P-4m2 Ga2AsP(112) [zincblende (110)] on F-43m GaAs(110) | ML-r2SCAN+rVV10 (remark: this method failed a lab check) | work of separation (WoS) 1.87 J m⁻²